According to ML-HSE06, the (111) surface of MnGeF6 (Fm-3m) (from the bulk band edges) has an ionisation energy of 8.8 eV. According to ML-r2SCAN, the (01-11) surface of RhNi2 (P-3m1) has a WF of 4.9 eV. According to ML-r2SCAN, orthorhombic K2CdH4 (Pnma) has an effective mass of holes of 2.4 m_0. According to ML-r2SCAN, hexagonal Sr4Ga3Ni2Ge3Au3 (P6/mmm) has a shear modulus of 32 GPa.